Estimated by a model fitted to DFT

orthorhombic CoB(210)/tetragonal ZrSiS(001) interface; ML-predicted r²SCAN+rVV10; work of interfacial separation 1.13 J/m²
Pm-3m FeNi3(111) on Pnnm OsP2(010); ML-predicted r²SCAN+rVV10 (remark: this method failed a lab check: work of separation); work of interfacial separation 3.79 J/m²
hexagonal Zr5Si3(10-10)/rhombohedral LiPb(01-12) interface; ML-predicted r²SCAN+rVV10; work of interfacial separation 2.08 J/m²
cubic YB6(111)/cubic ZnGa2O4(111) interface; ML-predicted r²SCAN+rVV10 (remark: this method failed a lab check: work of separation); work of interfacial separation 2.24 J/m²
cubic Ca(111)/cubic BeS(110) interface; ML-predicted r²SCAN+rVV10 (remark: this method failed a lab check: work of separation); work of interfacial separation 0.74 J/m²
monoclinic TiO(001)/hexagonal NiSb(10-10) interface; ML-predicted r²SCAN+rVV10; work of interfacial separation 1.81 J/m²
orthorhombic Zr3AlN(001)/hexagonal ZrB2(10-11) interface; ML-predicted r²SCAN+rVV10; work of interfacial separation 3.07 J/m²
tetragonal Ti5Si4(100)/tetragonal Sn(100) interface; ML-predicted r²SCAN+rVV10; work of interfacial separation 2.26 J/m²
L10 NbIr(110)/orthorhombic Sr3As4(010) interface; ML-predicted r²SCAN+rVV10 (remark: this method failed a lab check: work of separation); work of interfacial separation 2.2 J/m²
trigonal NiTe2(0001)/C15 YRh2(111) interface; ML-predicted r²SCAN+rVV10; work of interfacial separation 2.4 J/m²
TaN(10-11) (P-62m)/cubic LuMg(100) interface; ML-predicted r²SCAN+rVV10; work of interfacial separation 3.49 J/m²
monoclinic Nb2Se(001)/orthorhombic NiGe(001) interface; ML-predicted r²SCAN+rVV10; work of interfacial separation 1.32 J/m²
tetragonal AlGaAs2(100) [zincblende (110)]/orthorhombic AgCuS(010) interface; ML-predicted r²SCAN+rVV10; work of interfacial separation 1.17 J/m²
orthorhombic HfSi2(021)/fcc Pd(100) interface; ML-predicted r²SCAN+rVV10; work of interfacial separation 4.35 J/m²
bcc Na(111)/hexagonal Cr2AlC(0001) interface; ML-predicted r²SCAN+rVV10; work of interfacial separation 1.28 J/m²
orthorhombic Nb2C(100)/tetragonal MoSi2(101) interface; ML-predicted r²SCAN+rVV10; work of interfacial separation 4.09 J/m²
cubic LuPd(110)/orthorhombic MoP2(010) interface; ML-predicted r²SCAN+rVV10; work of interfacial separation 2.35 J/m²
hexagonal Zn(0001)/rutile RuO2(100) interface; ML-predicted r²SCAN+rVV10; work of interfacial separation 1.7 J/m²
P-3m1 Ta2C(01-11) on Pm-3m Ni3Ge(100); ML-predicted r²SCAN+rVV10; work of interfacial separation 5.02 J/m²
rhombohedral Ba3Nb2O8(01-15)/trigonal Te(10-10) interface; ML-predicted r²SCAN+rVV10; work of interfacial separation 0.33 J/m²
Fddd TiGe2(001) on Fm-3m SnF3(100); ML-predicted r²SCAN+rVV10 (remark: this method failed a lab check: work of separation); work of interfacial separation 0.92 J/m²
orthorhombic BaPd(111)/hexagonal Ti(0001) interface; ML-predicted r²SCAN+rVV10; work of interfacial separation 2.51 J/m²
I4/mmm TiAl3(101) on R-3m HgIn(10-14); ML-predicted r²SCAN+rVV10; work of interfacial separation 2.13 J/m²
cubic Ir(111)/tetragonal Nb4N5(001) interface; ML-predicted r²SCAN+rVV10; work of interfacial separation 2.97 J/m²
Pb(111) on MgTiO3(10−14) (ilmenite structure); ML-predicted r²SCAN+rVV10 (remark: this method failed a lab check: a work of adhesion's change between two substrates); work of separation (WoS) 0.46 J/m²
bcc Na(111)/SiC(111)A (F-43m) interface; ML-predicted r²SCAN+rVV10 (remark: this method failed a lab check: work of separation); work of interfacial separation 1.48 J/m²
hexagonal Mg(10-10)/tetragonal Pd4S(001) interface; ML-predicted r²SCAN+rVV10; work of interfacial separation 3.59 J/m²
Sr(001) on PbO(001) (litharge structure); ML-predicted r²SCAN+rVV10 (remark: this method failed a lab check: a work of adhesion's change between two substrates); work of separation (WoS) 0.4 J/m²
orthorhombic Cr3C2(001)/tetragonal SnO(001) interface; ML-predicted r²SCAN+rVV10 (remark: this method failed a lab check: work of separation); work of interfacial separation 1.53 J/m²
Au(111) on Ti-ended Ti3SiC2(0001) (312 MAX structure); ML-predicted r²SCAN+rVV10 (remark: this method has passed no lab check, and failed one on pairs that react); work of separation (WoS) 4.58 J/m²
P-3m1 Cs2PtC2(11-20) on P41212 SiO2(001); ML-predicted r²SCAN+rVV10; work of interfacial separation 2.11 J/m²
hexagonal Ti5Si3(10-10)/orthorhombic InOF(101) interface; ML-predicted r²SCAN+rVV10 (remark: this method failed a lab check: work of separation); work of interfacial separation 3.52 J/m²